# Output of a DFT surrogate for materials that may not exist

compound	symmetry	method	result
potassium barium vanadium oxide KBaVO4	Pnma	ML-HSE06	ε_inf 3.10
Cs4Mg3O9Si2	P31m	ML-HSE06	ε_inf 2.66
Ga2O7Sb2Sr	R32	ML-r2SCAN	ε_inf 3.42
rubidium magnesium gold sulfide RbMgAuS2	Cmme	ML-HSE06	ε_inf 4.33
Cu18Nb3S16Se8V3	P-4m2	ML-HSE06	ε_inf 6.00
calcium zinc phosphide CaZn2P2	P-3m1	ML-r2SCAN	ε_inf 9.6
cesium silver gallium bromide Cs3Ag14GaBr18	P31m	ML-r2SCAN	electronic dielectric permittivity ε_el (r2SCAN meta-GGA) 3.87
lead zirconium oxide PbZrO3	Imma	ML-r2SCAN	ε_inf 5.97
As2Co3K5Mg5O16	P6_3	ML-HSE06	ε_inf 2.82
lithium gadolinium tungsten oxide LiGdW2O8	C2/c	ML-HSE06, on the structure from r2SCAN+U	ε_inf 4.07
potassium selenide K2Se5	P2_12_12_1	ML-r2SCAN and r2SCAN+rVV10	ε_inf 6.26
strontium magnesium neptunium oxide Sr2MgNpO6	P2_1/c	ML-HSE06	ε_inf 3.77
BrCaCl4Tl	Pnma	ML-HSEsol	ε_inf 3.12
stillwellite-type BLaO5Si	P3_1	ML-r2SCAN	ε_inf 3.29
Sr8PtGe15O40	Cm	ML-r2SCAN	electronic dielectric permittivity ε_el (r2SCAN meta-GGA) 3.66
BaInPS	R3m	ML-HSE06	ε_inf 6.80
S4SiSn2	P2_1/c	ML-HSE06	ε_inf 6.85
sodium indium arsenide Na3InAs2	Ibam	ML-r2SCAN	electronic dielectric permittivity ε_el (r2SCAN meta-GGA) 7.88
F6MgO3Se2Sn	P-1	ML-r2SCAN and r2SCAN+rVV10	ε_inf 2.65
lithium cerium copper sulfide Li2CeCu2S4	C2/m	ML-r2SCAN	ε_inf 8.2
magnesium scandium zirconium oxide MgSc2ZrO6	P6_3/mmc	ML-r2SCAN0	ε_inf 3.52
ZnAl2S4	I-4	ML-r2SCAN	electronic dielectric permittivity ε_el (r2SCAN meta-GGA) 4.70
α-CaF2	-	ML-r2SCAN	electronic dielectric permittivity ε_el (r2SCAN meta-GGA) 2.21
AgCd2Cr8Fe3O18	F-43m	ML-HSE06, on the structure from r2SCAN+U	ε_inf 5.12